Surrogate-model predictions

With ML-estimated HSE06, we obtain for Ge substituting for Al and a single W atom replacing Al on neighbouring sites in α-Al2O3 (remark: shallow levels aren't counted) a thermodynamic +1/0 level above the valence band of 5.07 eV.
With ML-predicted HSE06, we obtain for the Br_N-K_Ga complex in wurtzite GaN (remark: shallow levels aren't counted) a +1/0 thermodynamic level (from VBM) of 0.69 eV.
With surrogate HSE06, we obtain for a complex of iron substituting for titanium and an iron interstitial in anatase TiO2 (remark: shallow levels aren't counted) a E(+1/0) − E_VBM of 2.42 eV.
With ML-HSE06, we obtain for O occupying one Zr site paired with one Mg atom in place of a host Hf atom at nearest-neighbour distance in HfZrO4 (space group Pc) (an ordered alloy) (remark: shallow levels aren't counted) a thermodynamic +1/0 level above the valence band of 1 eV.
Calculations on the Be_Si-F_O pair in α-quartz SiO2 (space group P3221) with surrogate HSE06 (remark: shallow levels aren't counted) yield a transition level for 0/-1 relative to the VBM of 1.52 eV.
Calculations on a Si_O substitution next to a tantalum atom occupying a zirconium site in monoclinic ZrO2 with ML-predicted HSE06 (remark: shallow levels aren't counted) yield a transition level above valence band (-1/-2) of 5.07 eV.
With ML-estimated HSE06, we obtain for the Fe interstitial and one C atom in an interstitial position on neighbouring sites in cubic In2O3 (remark: shallow levels aren't counted) a position of the +6/+4 level above the VBM of 0.98 eV.
Calculations on a complex of Fe replacing a Hf atom and Sc substituting for Hf in polar orthorhombic HfO2 with surrogate HSE06 (remark: shallow levels aren't counted) yield a location of ε(+1/0) above the valence band edge of 0.73 eV.
Calculations on a nearest-neighbor pair of a Cr interstitial and Mo at a Ga site in beta-Ga2O3 (space group C2/m) with surrogate HSE06 (remark: shallow levels aren't counted) yield a thermodynamic charge transition level (+4/+3) from the valence band of 1.42 eV.
Calculations on the C-on-O substitution and Al occupying one La site side by side in hexagonal La2O3 (space group P-3m1) with estimated HSE06 (remark: shallow levels aren't counted) yield a thermodynamic charge transition level (-1/-2) from the valence band of 3.65 eV.
With ML-HSE06, we obtain for S on C's site next to interstitial Na in C (space group Fd-3m) (remark: shallow levels aren't counted) a 0/-1 level, VBM-referenced of 4.83 eV.
With ML-estimated HSE06, we obtain for C on Zn's site next to F on O's site in wurtzite ZnO (remark: shallow levels aren't counted) a +3/+1 charge-state transition energy above the VBM of 1.7 eV.